Estimates from a network trained on simulations for materials that may not exist (not calculations)

With ML-r2SCAN meta-GGA, we obtain for Al₁₄NiAu (space group #123) a maximum Drude plasma frequency of 7.57 eV.

With ML-r2SCAN meta-GGA, we obtain for KMgP3O9 (space group P-6c2) a Debye temperature θ_D of 535 K.

Calculations on Ca₂CuSbTe (space group #194) with ML-HSE06 hybrid DFT yield a predicted smallest valence-to-conduction band separation at the same k-point of 1.39 eV.

Calculations on Ca₄Si₃Rh₂ (space group #12) with ML-r2SCAN meta-GGA yield a reflectivity (450 nm) of 42.1 %.

With ML-r2SCAN meta-GGA, we obtain for Y3GeSe2 (space group R3m) a B/G of 1.54.

With ML-r2SCAN+rVV10, we obtain for amorphous Bi62Si19Ga19 oxide (remark: a learned potential made the glass) an avg. bond length of 2.118 Å.

With ML-r2SCAN+rVV10, we obtain for AlSi₂Se (space group #194) a net magnetic moment μ of 0.000 μ_B/atom.

Calculations on Y₃Mg₄Au₄ (space group #71) with ML-r2SCAN meta-GGA yield a N(E_F) of 0.65 per eV per atom.

With ML-r2SCAN+rVV10, we obtain for Ga4BiSb3 (space group P-43m) an unscreened Drude plasma energy of 1.64 eV.

Calculations on CoNi₅IrRh₅ (space group #69) with ML-r2SCAN meta-GGA yield a saturation magnetization of 0.809 T.

With ML-r2SCAN meta-GGA, we obtain for InCr₂S₄ (space group #227) a modulus of hydrostatic compression of 82 GPa.

With ML-r2SCAN+U, we obtain for Zn₁₆NbW₇O₃₂ (space group #5) a ν of 0.326.